Estimates, from a fitted model

Each compound, then its ML-estimated energy gap [eV]
H$_4$P$_2$C$_{11}$F$_4$: 3.2
titanium zirconium oxide (Ti$_{0.7}$Zr$_{0.3}$O$_2$) (space group I4$_1$/amd): 3.3
bismuth tantalum oxide (Bi$_3$TaO$_7$) (space group P$\bar{1}$): 2.7
Lu$_3$Li$_3$Te$_2$O$_{12}$: 4.3
CrSeBr (chromium selenide bromide): 1.3
indium gallium arsenide (In$_{0.17}$Ga$_{0.83}$As) (space group F$\bar{4}$3m): 1.2
Ce(InO2)3: 2.6
Sb$_{0.1}$Bi$_{1.9}$O$_3$ (space group C2/m): 2.9
Ti$_4$Sr$_2$O$_9$F$_2$: 3.1
Ge$_{0.206}$TeSn$_{0.824}$: 0.32
In$_2$Ba$_3$O$_9$S: 3.6
lithium silver manganese oxide (Li$_{5.6}$Ag$_{1.4}$Mn$_2$O$_6$): 2.1
ZnSn$_{0.02}$Ge$_{0.98}$As$_2$: 1.1
gallium copper oxide (Ga$_{1.94}$Cu$_{0.06}$O$_3$): 4.5
BaSm$_4$Ge$_{4.95}$Te$_{0.05}$O$_{17}$: 4.8
ZnW$_{0.5}$S$_{0.5}$O$_4$: 4.4
AsK$_{0.67}$Na$_{0.33}$S$_2$: 2.3
Bi$_{0.39}$Sb$_{1.61}$Se$_3$: 1.0
Ca3Al2As4: 1.6
Cu2AgF5: 2.9
Al0.1Ga0.9N: 3.5
Zn$_{0.9}$S$_{0.85}$Ga$_{0.15}$P$_{0.1}$: 2.7
Fe$_2$SeI$_2$: 2.8
Hg$_2$Cs$_5$I$_4$Br$_5$: 3.2